Estimates from a network trained on simulations for real and hypothetical materials (not calculations):

- zinc metagermanate (ZnGeO3) in R3c, rhombohedral, interstitial O (O_i): ML-r2SCAN with HSE06 band edges (remark: further charges may be stable) ε(+1/0) − Ev 1.03 eV
- bismuth tetrathiophosphate (BiPS4) in P-1, triclinic, S-on-Bi antisite (S_Bi): ML-r2SCAN+rVV10 with HSE06 band edges (remark: further charges may be stable) ε(+1/0) − Ev 0.95 eV
- Cs3OI in Pm-3m, Cl on O's site: ML-HSE06 hybrid DFT (remark: further charges may be stable) ε(+1/0) − Ev 2.01 eV
- HgInGaO4 in Imma, orthorhombic, Hg-on-Ga antisite (Hg_Ga): ML-r2SCAN with HSE06 band edges (remark: further charges may be stable) ε(+1/0) − Ev 0.64 eV
- In6IrO12 in R-3, interstitial O: ML-r2SCAN with HSE06 band edges (remark: further charges may be stable) ε(+1/0) − Ev 1.00 eV
- Ac3InO6 in Cmc2_1, orthorhombic, interstitial O (O_i): ML-r2SCAN with HSE06 band edges (remark: further charges may be stable) ε(+1/0) − Ev 0.82 eV
- MgTiN2 in I4_1/amd, tetragonal, H interstitial (H_i): ML-r2SCAN with HSE06 band edges (remark: further charges may be stable) ε(+1/0) − Ev 1.07 eV
- titanite (calcium titanosilicate) in C2/c, monoclinic, Ge substitutional on Si (Ge_Si): ML-HSE06 hybrid DFT (remark: further charges may be stable) ε(+1/0) − Ev 1.01 eV
- Al4SnO7 in Pmn21, V on Sn's site: ML-r2SCAN with HSE06 band edges (remark: further charges may be stable) ε(+1/0) − Ev 2.01 eV
- SrYF5 in C2/c, monoclinic, Tb substitutional on Sr (Tb_Sr): ML-HSE06 hybrid DFT (remark: further charges may be stable; 4f levels left out) ε(+1/0) − Ev 8.45 eV
- Na3SbO3 in I-43m, cubic, Te substitutional on Sb (Te_Sb): ML-HSE06 hybrid DFT (remark: further charges may be stable) ε(+1/0) − Ev 2.90 eV
- SnBi2Te6O20 in P-1, Bi vacancy: ML-HSE06 hybrid DFT (remark: further charges may be stable) ε(+1/0) − Ev 1.26 eV
- ZrSn3O8 in P-42_1m, tetragonal, Zr monovacancy (V_Zr): ML-HSE06 hybrid DFT (remark: further charges may be stable) ε(+1/0) − Ev 1.23 eV
- ruthenium ditelluride (RuTe2) in Pa-3, cubic, F substitutional on Te (F_Te): ML-HSE06 hybrid DFT (remark: further charges may be stable) ε(+1/0) − Ev 0.70 eV
- Sr3In2P4 in Pnnm, orthorhombic, Sn substitutional on In (Sn_In): ML-HSE06 hybrid DFT (remark: further charges may be stable) ε(+1/0) − Ev 1.32 eV
- Cs2IF in P4/nmm, tetragonal, F monovacancy (V_F): ML-r2SCAN with HSE06 band edges (remark: further charges may be stable) ε(+1/0) − Ev 3.59 eV
- GdYGa2O6 in Pmc21, Y on Gd's site: ML-DD-RSH-CAM (remark: further charges may be stable) ε(+1/0) − Ev 1.28 eV
- Ga5C3N in P6_3mc, hexagonal, C monovacancy (V_C): ML-HSE06 hybrid DFT (remark: further charges may be stable) ε(+1/0) − Ev 0.93 eV
- C7H8ClNO6 in P-1, interstitial H: ML-HSE06 hybrid DFT (remark: further charges may be stable) ε(+1/0) − Ev 2.25 eV
- Zn2GeAs4 in Pnma, orthorhombic, Mo substitutional on As (Mo_As): ML-DD-RSH-CAM (remark: further charges may be stable) ε(+1/0) − Ev 0.21 eV
- ordered Na3Hf0.5Zr0.5V2Se6 in C2/m, monoclinic, Na-on-Hf antisite (Na_Hf): ML-r2SCAN+rVV10 with HSE06 band edges (remark: further charges may be stable) ε(+1/0) − Ev 0.12 eV
- Tl2SnO5 in Cmcm, orthorhombic, H interstitial (H_i): ML-HSE06 hybrid DFT (remark: further charges may be stable) ε(+1/0) − Ev 1.41 eV
- PbZn7Se8 in F-43m, Fe on Zn's site: ML-HSE06 hybrid DFT (remark: further charges may be stable) ε(+1/0) − Ev 0.14 eV
- IrSbSe in P2_13, cubic, C substitutional on Se (C_Se): ML-r2SCAN with HSE06 band edges (remark: further charges may be stable) ε(+1/0) − Ev 0.51 eV